compound & symmetry & system & functional & remark & result \\
\hline
Li$_{5}$Mn$_{4}$CoAs$_{5}$ & #85 & (001) slab & ML-r²SCAN & - & work function Φ 3.11 eV \\
Ba3Sb4O8Te & P21/m & - & ML-PBEsol & - & G-modulus 18.4 GPa \\
SmTiO$_{3}$Br & #12 & - & ML-HSE06 & - & ε(0) 22.3 \\
lithium phosphate (100)/tin disulfide (0001) stack & - & - & ML-r2SCAN+rVV10 with HSE06 band edges & - & band offset VBM(Li$_{3}$PO$_{4}$) − VBM(SnS$_{2}$) -0.12 eV \\
vanadium(110) deposited on potassium bromide (110) (rock salt type) & - & - & ML-r2SCAN+rVV10 & this method failed a lab check & W$_{sep}$ 0.66 J m⁻² \\
NiCo$_{3}$Cu$_{6}$Te$_{6}$ & #1 & (001) slab & ML-BEEF-vdW, on RPBE's structures & - & H adsorption energy (BEEF-vdW) 0.20 eV \\
Rb$_{3}$Eu$_{3}$Au$_{2}$Br$_{2}$Cl$_{9}$ & #160 & - & ML-G0W0 with spin-orbit coupling & - & estimated band gap 2.34 eV \\
amorphous Ba50Ta27La23 oxide & - & - & ML-r2SCAN+rVV10 & a learned potential made the glass & gravimetric density 6.26 g/cc \\
magnesium chloride (0001)/cesium peroxide (011) stack & - & - & ML-r2SCAN+rVV10 with HSE06 band edges & - & band offset VBM(MgCl$_{2}$) − VBM(CsO) -5.81 eV \\
Au$_{2}$CuGe & #123 & (111) slab & ML-r²SCAN & - & work function Φ 4.80 eV \\
TlUCl$_{6}$ & #12 & - & ML-r²SCAN & - & r2SCAN electronic dielectric constant 3.48 \\
CsLiZrSeS2 & P21/m & - & ML-r²SCAN & - & m$_{h}$* 0.84 m_0 \\
Se$_{2}$O$_{3}$F$_{2}$ & #2 & - & ML-r2SCAN and r2SCAN+rVV10 & - & clamped-ion dielectric permittivity ε(∞) 3.37 \\
Cu$_{2}$Ge$_{2}$Te$_{3}$ & #4 & (011) slab & ML-r2SCAN+rVV10 & - & work function Φ 4.85 eV \\
Ti$_{16}$Ge$_{52}$Si$_{17}$S$_{15}$ glass & - & - & ML-r²SCAN & a learned potential made the glass & static relative permittivity 20.6 \\
ordered Mg$_{0.5}$Hg$_{0.25}$Zn$_{0.25}$Se & #52 & (112) slab & ML-r2SCAN+rVV10 & - & surface energy σ 0.51 J m⁻² \\
K3Pb2USe6 & C2/m, monoclinic & - & ML-r2SCAN+rVV10 & - & conduction-band effective mass 12.9 m_0 \\
Nb$_{3}$Al$_{17}$Cr$_{3}$Mo & #166 & - & ML-PBEsol & - & electron-phonon resistivity at 300 K 55 micro-ohm cm \\
Ge$_{33}$Sb$_{42}$Se$_{25}$ glass & - & - & ML-r2SCAN+D3 & a learned potential made the glass & estimated band gap excluding tail states 1.06 eV \\
La$_{4}$Mn$_{2}$Ga$_{7}$SnPt$_{6}$ & #164 & - & ML-r²SCAN & - & plasma frequency ω$_{p}$ 3.03 eV \\
Mn$_{3}$Co$_{2}$Ge$_{5}$ & #164 & - & ML-r2SCAN, quasi-harmonic to first order & - & mean linear thermal expansion coefficient at 300 K from r2SCAN 15.0 ppm/K \\
MnCrFe2N3 & Pc & - & ML-r²SCAN & - & G-modulus 81 GPa \\
Si$_{0.68}$La$_{0.18}$Y$_{0.14}$O$_{1.293}$N$_{0.365}$ glass & - & - & ML-HSE06 & a learned potential made the glass & estimated E$_{gap}$ (incl. tail states) 4.66 eV \\
lead hafnate/yttrium indium oxide heterojunction, strained to BaSn$_{0.75}$Ge$_{0.25}$O$_{3}$ (001) & - & - & an ML model of a dielectric-dependent hybrid with spin–orbit coupling & this method failed a lab check & band offset CBM(YInO$_{3}$) − CBM(PbHfO$_{3}$) 0.79 eV \\